Estimates, from a fitted model

Among its properties, PrTlGeS4 [Pbca] has an ML-estimated energy gap of 2.70 electron volts.
Furthermore, LuBr3 exhibits an ML-estimated low-frequency dielectric constant of 5.5.